Read every value below as a machine-learned estimate of what the stated method would give, not as a calculation or measurement. Some random noise has been added.

Going by estimated HSE06, the total binding energy (neutral cluster relative to all its separate neutral parts, positive if bound) for a cluster of three B and one Mg substituted next to a vacancy in Si should be 3.21 eV.
Next is interstitial platinum bound to a monovacancy with one Se substituted in its first shell in diamond-cubic Ge (Fd-3m), where estimated HSE06 puts the sequential binding energy (energy with which the preformed neutral cluster holds one further neutral interstitial) at 3.0 eV.
In this work, the pair binding energy (neutral pair from neutral constituents, > 0 is attractive) for a vacancy of Ge next to S on Ge's site in zinc-blende SiGe (F-43m, an ordered alloy) at the estimated HSE06 level is 2.54 eV.
The estimated HSE06 full dissociation energy (cost of separating the cluster into a vacancy and individual dopants, all neutral) for a monovacancy with one Te and three Bi substituted in its first shell in α-germanium is 6.7 eV.
In the estimated HSE06 description of S on Ge's site next to interstitial Ru in diamond-cubic Ge (Fd-3m), the binding energy (positive if they attract) (between neutral defects) is 1.6 eV.
Estimated binding energy (positive if they attract) (between neutral defects) for a boron–sodium defect pair (B_Si–Na_Si) in Si-I (estimated HSE06): about 1.1 eV.
The short answer is that the estimated HSE06 Eb for neutral defects (positive = bound) for substitutional Mn next to the Cr interstitial in germanium is 2.7 eV.
The predicted binding energy E_b (isolated defects minus complex) for neutral defects for a vacancy of Si next to Re on Ge's site in zinc-blende SiGe (F-43m, an ordered alloy), using estimated HSE06, is 2.0 eV.
